Machine-learning estimates, not calculations

We ran ML-predicted HSE06 on an oxygen atom at an interstitial site beside a scandium atom occupying an aluminum site in wurtzite AlN (remark: shallow levels aren't counted) and found that its distance of the +1/0 level below the conduction band is 5.21 eV. We ran ML-predicted HSE06 on F replacing a Si atom next to a Li_i interstitial in 4H-SiC (remark: shallow levels aren't counted) and found that its +2/+1 thermodynamic level below the CBM is 1.95 eV. We ran ML-estimated HSE06 on Mo occupying one In site next to the Cl-on-O substitution in bixbyite In2O3 (space group Ia-3) (remark: shallow levels aren't counted) and found that its +4/+3 transition level relative to the CBM (downward) is 1.36 eV. When As on Zr's site next to interstitial H in baddeleyite (ZrO2) is calculated with surrogate HSE06 (remark: shallow levels aren't counted), the distance of the 0/-2 level below the conduction band is 1.13 eV. We ran ML-estimated HSE06 on one Li atom in place of a host Al atom with the Zr-on-Al substitution as its nearest neighbour in α-Al2O3 (remark: shallow levels aren't counted) and found that its charge transition level (-1/-2) below the conduction band minimum is 0.97 eV. When the Ta_Ga substitutional defect and the Re-on-Ga substitution on neighbouring sites in β-Ga2O3 (space group C2/m) is calculated with ML-HSE06 (remark: shallow levels aren't counted), the transition level below conduction band (+4/+3) is 2.41 eV. When one In atom in place of a host Hf atom with one C atom in place of a host O atom as its nearest neighbour in Hf0.5Zr0.5O2 in hafnia's polar orthorhombic form, with Hf and Zr in alternate (001) planes is calculated with ML-predicted HSE06 (remark: shallow levels aren't counted), the ε(+5/+3) measured down from the conduction band edge is 3.02 eV. We ran estimated HSE06 on substitutional Sn on the Ga site next to a single Se atom replacing As in zinc-blende GaAs (remark: shallow levels aren't counted) and found that its ε(+2/0) measured down from the conduction band edge is 0.32 eV. We ran ML-HSE06 on the Zr-on-Y substitution and Fe at an interstitial site on neighbouring sites in bixbyite Y2O3 (remark: shallow levels aren't counted) and found that its distance of the 0/-1 level below the conduction band is 0.44 eV. We ran estimated HSE06 on the Re_Al-Ta_La complex in rhombohedral LaAlO3 (remark: shallow levels aren't counted) and found that its E_C − ε(+3/+2) is 1.78 eV. We ran ML-HSE06 on In substituting for W paired with Li substituting for W in 2H-WS2 (remark: shallow levels aren't counted) and found that its charge transition level (-1/-2) below the conduction band minimum is 0.97 eV. We ran surrogate HSE06 on As on the O site paired with a Ge atom occupying a Si site in α-quartz SiO2 (space group P3221) (remark: shallow levels aren't counted) and found that its charge transition level (0/-1) below the conduction band minimum is 3.94 eV.